| Formula | Method | Remark | Zero-frequency dielectric constant |
|---|---|---|---|
| amorphous La₂O₃-HfO₂-MgO-ZnO (34.2 mol% La₂O₃, 24.2 mol% MgO and 5.4 mol% ZnO, balance HfO₂) | ML-r2SCAN | a learned potential made the glass | 22.0 |